Machine-learning estimates, not calculations

Crystal, Functional, Remark, Result
Nb₃Se₄(10-10)/NbAu₂(10-11) stack, ML-estimated r2SCAN+rVV10, -, separation work 1.8 J m⁻²
InTe(100)/Ba₂In₂O₅(100) stack, ML-estimated r2SCAN+rVV10, this method failed a lab check: work of separation, separation work 2 J m⁻²
Bi₃Se₄(0001)/Cu(100) stack, ML-estimated r2SCAN+rVV10, -, separation work 1.7 J m⁻²
Im-3m Na(110) on Pnma Ir2Si(100), ML-estimated r2SCAN+rVV10, -, separation work 1.9 J m⁻²
MoSe₂(0001)/Ba₃P₂O₈(0001) stack, ML-estimated r2SCAN+rVV10, -, separation work 0.3 J m⁻²
Co₂MnGa(100)/Cr₅B₃(101) stack, ML-estimated r2SCAN+rVV10, -, separation work 5.7 J m⁻²
TaAs₂(20-1)/Dy(10-11) stack, ML-estimated r2SCAN+rVV10, -, separation work 3.2 J m⁻²
hexagonal Co(10-11)/Co₂MnSi(111) stack, ML-estimated r2SCAN+rVV10, -, separation work 4.6 J m⁻²
YCu₅(10-10)/hexagonal CdS(10-10) stack, ML-estimated r2SCAN+rVV10, this method failed a lab check: work of separation, separation work 1.7 J m⁻²
Y(0001) deposited on BeAl₂O₄(101) (olivine type), ML-estimated r2SCAN+rVV10, this method failed a lab check: a work of adhesion's change between two substrates, ideal work of separation (W_sep) 2.2 J m⁻²
P4/mmm TiAl(110) on Fm-3m Rb2TeCl6(110), ML-estimated r2SCAN+rVV10, this method failed a lab check: work of separation, separation work 1.5 J m⁻²
GaF₃(01-12)/Rb₂SnCl₆(100) stack, ML-estimated r2SCAN+rVV10, -, separation work 0.3 J m⁻²
Fm-3m AcH2(111) on P-3m1 MgO2H2(0001), ML-estimated r2SCAN+rVV10, this method failed a lab check: work of separation, separation work 0.1 J m⁻²
TbHg(111)/SmSF(001) stack, ML-estimated r2SCAN+rVV10, this method failed a lab check: work of separation, separation work 2.1 J m⁻²
Pt(001) deposited on B-terminated Ta₂B(001) (CuAl2 type), ML-estimated r2SCAN+rVV10, "this method has passed no lab check, and failed one on pairs that react", ideal work of separation (W_sep) 5.3 J m⁻²
V₃B₄(112)/Ta₂Ni(110) stack, ML-estimated r2SCAN+rVV10, -, separation work 5.2 J m⁻²